Estimates for ideal, clean interfaces

At the ML-estimated r²SCAN+rVV10 level, the hexagonal TaB₂(101̄2)/marcasite-type CuSe₂(101) interface shows a work of separation of 2.89 J/m².
At the ML-estimated r²SCAN+rVV10 level, the B2 ErMg(100)/orthorhombic LiC(011) interface (remark: this method failed a lab check: work of separation) shows a work of separation of 1.34 J/m².
At the ML-estimated r²SCAN+rVV10 level, the β-Mo₂N(101)/fcc Al(111) interface shows a work of separation of 4.64 J/m².
According to ML-estimated r²SCAN+rVV10, the rhombohedral Zr₃O(0001)/hexagonal TiB₂(0001) interface has a work of separation of 6.79 J/m².
At the ML-estimated r²SCAN+rVV10 level, Pm-3m NiAl(111) on P-62m Pd2Si(0001) shows a work of separation of 3.39 J/m².
According to ML-estimated r²SCAN+rVV10, the hexagonal MnSb(101̄0)/cubic NiAl(110) interface has a work of separation of 2.02 J/m².
At the ML-estimated r²SCAN+rVV10 level, the rock-salt MgO(100)/cubic Mg₂Ge(110) interface shows a work of separation of 0.52 J/m².
At the ML-estimated r²SCAN+rVV10 level, the bcc Nb(100)/monoclinic TaS₃(102̄) interface shows a work of separation of 3.42 J/m².
At the ML-estimated r²SCAN+rVV10 level, the fcc Pt(100)/tetragonal AlInP₂(112) [zincblende (110)] interface (remark: this method failed a lab check: work of separation) shows a work of separation of 3.63 J/m².
According to ML-estimated r²SCAN+rVV10, the hexagonal Sc₅Si₃(101̄0)/rhombohedral Ba₂NF(101̄4) interface (remark: this method failed a lab check: work of separation) has a work of separation of 1.45 J/m².
At the ML-estimated r²SCAN+rVV10 level, the tetragonal Ti₃Ge(101)/cubic BaNbO₃(111) interface shows a work of separation of 2.66 J/m².
At the ML-estimated r²SCAN+rVV10 level, the tetragonal Sn(101)/hexagonal HfB₂(112̄0) interface shows a work of separation of 2.5 J/m².
According to ML-estimated r²SCAN+rVV10, the tetragonal PdHg(110)/hexagonal Li₃P(0001) interface (remark: this method failed a lab check: work of separation) has a work of separation of 0.92 J/m².
According to ML-estimated r²SCAN+rVV10, the hexagonal Pt₂Si₃(0001)/α-BiNbO₄(110) interface (remark: this method failed a lab check: work of separation) has a work of separation of 1.6 J/m².
According to ML-estimated r²SCAN+rVV10, the cubic LaNi₂(100)/hexagonal Cd(0001) interface has a work of separation of 1.9 J/m².
According to ML-estimated r²SCAN+rVV10, R-3 Pd20Te7(01-12) on Immm LiC(101) (remark: this method failed a lab check: work of separation) has a work of separation of 0.91 J/m².
According to ML-estimated r²SCAN+rVV10, I-4 Ni3P(101) on P-3m1 Sb2Te(0001) has a work of separation of 1.54 J/m².
At the ML-estimated r²SCAN+rVV10 level, the hexagonal Tm(0001)/orthorhombic Ag₃Sn(001) interface shows a work of separation of 2.71 J/m².
At the ML-estimated r²SCAN+rVV10 level, Pnnm RuP2(010) on P21 HfZrO4(102) [ferroelectric hafnia (210)] shows a work of separation of 1.19 J/m².
According to ML-estimated r²SCAN+rVV10, the tetragonal HfO₂(100)/orthorhombic Si₂N₂O(110) interface has a work of separation of 2.64 J/m².
According to ML-estimated r²SCAN+rVV10, the cubic YH₂(111)/monoclinic PrCuS₂(001) interface (remark: this method failed a lab check: work of separation) has a work of separation of 1.11 J/m².
At the ML-estimated r²SCAN+rVV10 level, Fm-3m LaS(100) on I4/mcm Co2B(110) shows a work of separation of 2.42 J/m².
According to ML-estimated r²SCAN+rVV10, the C15 ScNi₂(110)/monoclinic Ni₃Sn₄(001) interface has a work of separation of 3.17 J/m².
According to ML-estimated r²SCAN+rVV10, the hexagonal InN(112̄0)/orthorhombic Sc₂Te₃(001) interface has a work of separation of 0.8 J/m².